Surrogate-model predictions:

* Mn2FeAs [Pmmm, #47]: ML-r2SCAN largest principal plasma frequency 3.77 eV
* BaBi3 [P63/mmc, #194]: ML-r2SCAN largest principal plasma frequency 6.51 eV
* Hf3SnC [Cmcm, #63]: ML-r2SCAN largest principal plasma frequency 5.46 eV
* Zr2Ni4Si3 [P-3m1, #164]: ML-r2SCAN largest principal plasma frequency 3.42 eV